Estimates, from a fitted model

Columns: ML-estimated band gap [eV]; ML-estimated highest phonon frequency [cm⁻¹]; ML-estimated formation energy [eV/at.]; ML-estimated Debye temperature [kelvins]
Al<sub>0.32</sub>Ga<sub>0.68</sub>As<sub>0.4</sub>P<sub>0.6</sub> = 2.15 430 -0.55 400
SrHgSn<sub>0.6</sub>Ge<sub>0.4</sub>S<sub>4</sub> = 2.75 410 -1.0 220
SrScAgO<sub>3</sub> = 3.60 590 -2.7 370
NaBrO4 = 4.47 920 -0.42 270
Lu<sub>0.05</sub>Pr<sub>0.95</sub>VO<sub>4</sub> = 3.35 880 -3.2 390
Ba<sub>4</sub>SmTaO<sub>8</sub> (Cmmm) = 4.12 710 -3.3 320
Ga3CoCu2S8 = 1.17 400 -0.71 320
CsSmGeS2.8Se1.2 = 2.83 400 -1.5 190
Al<sub>6</sub>In<sub>32</sub>S<sub>21</sub> = 1.20 370 -0.55 200
Rb<sub>2</sub>ReBr<sub>9</sub> = 1.63 260 -1.0 110
CeScSe<sub>3</sub> = 1.03 250 -2.1 260
S<sub>0.8</sub>O<sub>0.2</sub> (P3<sub>1</sub>21) = 2.77 860 -0.31 200
Na1.25Bi7.25Pb3.5S0.6Se14.4 = 0.48 190 -0.44 170
Cs<sub>2</sub>FeGe<sub>3</sub>Se<sub>8</sub> = 1.82 320 -0.69 160
InCl<sub>3</sub> = 5.10 310 -1.4 170
Bi<sub>0.11</sub>Cl<sub>9</sub>Cs<sub>3</sub>Sb<sub>1.89</sub> = 2.89 310 -1.6 150